Machine-learning estimates, not calculations

With surrogate r2SCAN meta-GGA, we obtain for diffusion of interstitial Si in monoclinic hafnia (net charge 0) a migration barrier of 2.32 eV.
With surrogate HSE06 hybrid DFT, we obtain for the (W$_\text{Al}$ + H$_\text{i}$) complex in α-aluminum oxide (R$\bar{3}$c, #167) (remark: shallow levels aren't counted) a transition level above valence band (-2/-3) of 8.08 eV.
Calculations on the (N$_\text{As}$ + Zr$_\text{Ga}$) complex in gallium arsenide with ML-estimated HSE06 hybrid DFT yield a binding energy (positive if they attract) (Fermi level at mid-gap) of 0.27 eV.
With ML-predicted r2SCAN meta-GGA, we obtain for C-vacancy-assisted migration of C-site Ti in 3C-silicon carbide (doubly negative) a migration barrier of 4.5 eV.